These calculated values have been blurred a little, so none is exact

According to approximate HSE, the tungsten–scandium complex ($\mathrm{W_{Hf}}$–$\mathrm{Sc_{Hf}}$) in m-HfO$_2$ has a trap level E$_t$ − E$_v$ (+1/0) of 3.12 eV. According to approximate HSE, the titanium–carbon complex ($\mathrm{Ti_{Al}}$–$\mathrm{C_{Al}}$) in sapphire (Al$_2$O$_3$) (remark: C_Al–Ti_Al(-3) has rearranged away from the named sites; C_Al–Ti_Al(-4) has rearranged away from the named sites; the host may rearrange around C_Al–Ti_Al(-4)) has a trap level E$_t$ − E$_v$ (-3/-4) of 6.37 eV.